Estimated by a model fitted to DFT

{"compound": "Si-I", "system": "complex of interstitial F and an extra, interstitial N atom", "method": "estimated HSE06", "charge-neutral pair binding energy [eV]": 2.43}
{"compound": "β-Si3N4", "system": "substitutional P on the N sublattice next to a vacancy on the Si site", "method": "estimated HSE06", "remark": "shallow levels aren't counted", "ε(+2/+1) referenced to the valence band edge [eV]": 1.67}
{"compound": "m-ZrO2", "system": "complex of Sr at a Zr site and an extra, interstitial Fe atom", "method": "ML-predicted HSE06", "remark": "shallow levels aren't counted", "thermodynamic charge transition level (+1/0) from the valence band [eV]": 2.13}
{"compound": "zinc-blende ZnS", "system": "calcium in place of one zinc atom next to a beryllium interstitial", "method": "surrogate HSE06", "energy gain upon Ca_Zn(0) + Be_i(0) → Ca_Zn–Be_i(0) [eV]": 0.25}
{"compound": "h-BN", "space_group": "P63/mmc", "system": "F on N's site next to F on N's site", "method": "ML-predicted HSE06", "remark": "shallow levels aren't counted", "transition level above valence band (0/-1) [eV]": 4.94}
{"compound": "monoclinic HfO2", "system": "Y_Hf–V_Hf complex carrying total charge -5", "method": "estimated HSE06", "migration energy [eV]": 2.69}
{"compound": "α-quartz SiO2", "system": "extra O atom between lattice sites paired with the B_Si substitutional defect at nearest-neighbour distance", "method": "surrogate HSE06", "binding energy (positive if they attract) (B_Si(-1) + O_i(0) → B_Si–O_i(-1)) [eV]": 0.64}
{"compound": "ZnO", "space_group": "P63mc", "system": "interstitial Re diffusion, wurtzite, charge 0", "method": "ML-estimated r2SCAN", "migration barrier [eV]": 1.06}